{"compound": "intermetallic ScTi₃Ru₄", "space_group": "Pmmm", "method": "ML-DFT (r2SCAN)", "magnetization M [μB/atom]": 0.00}
{"compound": "SrY3Al2", "space_group": "Pmc21", "method": "ML-DFT (r2SCAN)", "magnetization M [μB/atom]": 0.09}